Approximate values from a learned model.

Compound, Symmetry, Case, Method, Remark, Result
monoclinic Ga6Y17GdO36, "Cm, no. 8", "O vacancy diffusion, ion charge: -2, path: the easiest", ML-r2SCAN on a learned potential's paths, -, diffusion barrier 0.8 eV
crystalline Rh3Ru on amorphous Al2O3, -, -, ML-r²SCAN, a learned potential made the glass, unrelaxed interfacial separation energy per unit area 1.2 J/m^2
triclinic NiCs4P2S8, "P-1, no. 2", -, ML-r2SCAN+rVV10, -, electron effective mass 7 m₀
amorphous Ta81Ba19 oxide, -, -, ML-r2SCAN+rVV10, a learned potential made the glass, mass density 7.3 g cm⁻³